Values estimated by a neural network for materials that may not exist (not simulated directly)

We ran ML-r2SCAN on amorphous 26.6Ta₂O₅-43TiO₂-30.4SiO₂ (mol%) (remark: a learned potential made the glass) and found that its energy of formation is -2.89 eV atom⁻¹. When amorphous Al₀.₆₆Si₀.₂₉Sr₀.₀₅O₀.₈₁N₀.₅₄ is calculated with ML-r2SCAN (remark: a learned potential made the glass), the energy of formation is -2.27 eV atom⁻¹. When amorphous Al51Mg44Si5 oxide is calculated with ML-r2SCAN (remark: a learned potential made the glass), the energy of formation is -3.00 eV atom⁻¹. We ran ML-r2SCAN on amorphous As68Sc22Y10 oxynitride with 6% N (remark: a learned potential made the glass) and found that its energy of formation is -2.33 eV atom⁻¹. We ran ML-r2SCAN on amorphous Al48Si45La7 oxide (remark: a learned potential made the glass) and found that its energy of formation is -3.07 eV atom⁻¹. We ran ML-r2SCAN+D3 on amorphous Ga₁₀Ge₆S₈₄ (remark: a learned potential made the glass) and found that its energy of formation is -0.13 eV atom⁻¹. We ran ML-r2SCAN+D3 on amorphous As₂₇Sb₁₅Si₇Se₅₁ (remark: a learned potential made the glass) and found that its energy of formation is -0.12 eV atom⁻¹. When amorphous 38.8La₂O₃-56.1SiO₂-5Y₂O₃ (mol%) is calculated with ML-r2SCAN (remark: a learned potential made the glass), the energy of formation is -3.46 eV atom⁻¹. When amorphous 33.3Sc₂O₃-58.7SiO₂-8TiO₂ (mol%) is calculated with ML-r2SCAN (remark: a learned potential made the glass), the energy of formation is -3.28 eV atom⁻¹. When amorphous Si₀.₅₁Sr₀.₃₉Al₀.₁O₁.₁₁₅N₀.₂₉₆ is calculated with ML-r2SCAN (remark: a learned potential made the glass), the energy of formation is -2.72 eV atom⁻¹. We ran ML-r2SCAN+D3 on amorphous As₁₉Sb₁₅Ga₉Te₄₉Se₈ (remark: a learned potential made the glass) and found that its energy of formation is -0.04 eV atom⁻¹. We ran ML-r2SCAN on amorphous Si₀.₅La₀.₄₄Zr₀.₀₆O₁.₂₂₉N₀.₃₆₇ (remark: a learned potential made the glass) and found that its energy of formation is -2.88 eV atom⁻¹.